Formula, Symmetry, Theory, Formation enthalpy [eV atom⁻¹]
La5MgCu4, C2/m, ML-r2SCAN meta-GGA, -0.10
Pd5AgAu6, Cmmm, ML-r2SCAN meta-GGA, -0.10
C10H18O4, P-1, ML-r²SCAN+rVV10, -0.36
Li2Pb(OH)6, P21/c, ML-r2SCAN meta-GGA, -1.28
Rb6NiGeO6, I-4, ML-r²SCAN+U, -1.58
Sn5Se6, C2/m, ML-vdW-DF-cx, -0.38
K4PoO4, P-1, ML-r²SCANh, -1.38
Na6O(SO4)2, Fm-3m, ML-r2SCAN meta-GGA, -1.83